Surrogate-model predictions

According to estimated r²SCAN+rVV10, CoGe(001) on a Pd(100) substrate has a work of separation of 3.8 J/m².

According to estimated r²SCAN+rVV10, Nb(110) on a Pd3P2S8(0001) substrate (remark: this method failed a lab check: work of separation) has a work of separation of 2.3 J/m².

According to estimated r²SCAN+rVV10, TiB2(0001) on a NaN3(01-12) substrate (remark: this method failed a lab check: work of separation) has a work of separation of 1.3 J/m².

At the estimated r²SCAN+rVV10 level, Pnnm Pd2B(101) on P-6m2 TaN(11-20) shows a work of separation of 3.9 J/m².

At the estimated r²SCAN+rVV10 level, R-3m Ti5Al2C3(0001) on R-3m NaRhO2(0001) (remark: this method failed a lab check: work of separation) shows a work of separation of 0.9 J/m².

According to estimated r²SCAN+rVV10, B6O(0001) on a KErTe2(0001) substrate has a work of separation of 0.6 J/m².

At the estimated r²SCAN+rVV10 level, SrGa4(112) on an AlTi4N3(0001) substrate shows a work of separation of 3.1 J/m².

At the estimated r²SCAN+rVV10 level, Pm-3m ZrRh3(111) on P63/mmc Ti2InN(0001) shows a work of separation of 5.3 J/m².

At the estimated r²SCAN+rVV10 level, V(111) on a Cs2PtCl6(100) substrate (remark: this method failed a lab check: work of separation) shows a work of separation of 0.6 J/m².

At the estimated r²SCAN+rVV10 level, P63/mmc Re(10-10) on Fddd TiGe2(111) shows a work of separation of 3.7 J/m².

At the estimated r²SCAN+rVV10 level, Nb3Si2(100) on a Nb4N5(001) substrate shows a work of separation of 3.2 J/m².

According to estimated r²SCAN+rVV10, ferroelectric orthorhombic HfO2(110) on a LiCoO2(0001) substrate has a work of separation of 2 J/m².